Estimated by a model fitted to DFT

ML-predicted r2SCAN+rVV10 gives Li(110) on Al2O3(11−20) (corundum structure) (remark: this method failed a lab check: a work of adhesion's change between two substrates) a work of separation of 1.5 J/m².
ML-predicted r2SCAN+rVV10 predicts that PbS(111) [Fm-3m] with a NbN(100) [Fm-3m] overlayer (remark: this method failed a lab check: work of separation) has a work of separation of 0.6 J/m².
ML-predicted r2SCAN+rVV10 predicts that Fm-3m ZrB12(100) on C2/m NbTe2(10-1) has a work of separation of 0.6 J/m².
ML-predicted r2SCAN+rVV10 gives BaNb2O6(010) [C2221] with a GeTe(100) [Fm-3m] overlayer a work of separation of 0.5 J/m².
ML-predicted r2SCAN+rVV10 predicts that SrTiN2(001) [P4/nmm] with a CaF2(110) [Fm-3m] overlayer has a work of separation of 0.6 J/m².
ML-predicted r2SCAN+rVV10 predicts that Ba2CaWO6(110) [I4/m] with a BiCuS2(001) [Pnma] overlayer has a work of separation of 0.9 J/m².
ML-predicted r2SCAN+rVV10 gives ZnS(0001)B [P63mc] with a NiSi2(111) [Fm-3m] overlayer (remark: this method failed a lab check: work of separation) a work of separation of 1.1 J/m².
ML-predicted r2SCAN+rVV10 predicts that HfSiS(001) [P4/nmm] with an Y2BiO2(001) [I4/mmm] overlayer has a work of separation of 1.8 J/m².
ML-predicted r2SCAN+rVV10 gives TmMg(100) [Pm-3m] with a HfB12(111) [Fm-3m] overlayer a work of separation of 4.6 J/m².
ML-predicted r2SCAN+rVV10 gives a film of Zn(0001) on Pd-terminated PdCoO2(0001) (remark: this method has passed no lab check, and failed one on pairs that react) a work of separation of 3.7 J/m².
ML-predicted r2SCAN+rVV10 predicts that a film of AgMg(110) on Nb2C(01−11) (remark: this method has passed no lab check, and failed one on pairs that react) has a work of separation of 2.3 J/m².
ML-predicted r2SCAN+rVV10 predicts that Al4C3(0001) [R-3m] with an YPt3(111) [Pm-3m] overlayer (remark: this method failed a lab check: work of separation) has a work of separation of 1.7 J/m².
ML-predicted r2SCAN+rVV10 gives PdSe2(001) [Pbca] with a LaP(100) [Fm-3m] overlayer a work of separation of 0.8 J/m².
ML-predicted r2SCAN+rVV10 predicts that WS2(0001) [P63/mmc] with a CuInS2(101) [I-42d] overlayer has a work of separation of 0.3 J/m².
ML-predicted r2SCAN+rVV10 predicts that P63/mmc Zr(10-11) on Fm-3m NaI(110) (remark: this method failed a lab check: work of separation) has a work of separation of 0.8 J/m².
ML-predicted r2SCAN+rVV10 gives P6/mmm LaGa2(10-12) on Pm-3m TbZn(111) a work of separation of 2.4 J/m².